The ML-estimated energy gap of Al₀.₁₈Cd₀.₅₅Sb₀.₄₅Te₀.₈₂ is close to 0.80 eV.
The room-temperature ML-estimated band gap for Na₂BaSiSe₄ is approximately 2.9 eV.